Machine-learning estimates, not calculations

{"compound": "4H-SiC", "system": "Ni_i-Ba_C pair", "method": "ML-estimated hybrid DFT (HSE06)", "remark": "shallow levels aren't counted", "ε(+/0) − E_v [eV]": 1.2}
{"compound": "monoclinic HfO2", "space_group": "P21/c", "system": "Mo on Hf's site next to interstitial Co", "method": "ML-predicted hybrid DFT (HSE06)", "remark": "shallow levels aren't counted", "ε(0/−) − E_v [eV]": 4.35}